A fitted model's guesses for real and hypothetical materials.

## Y4Ag4IrRh3 (R3m)
ML-r2SCAN results
absorption cross section per particle volume (C<sub>abs</sub>/V) for a small sphere immersed in water, 700 to 1350 nm: 4.8 μm²/μm³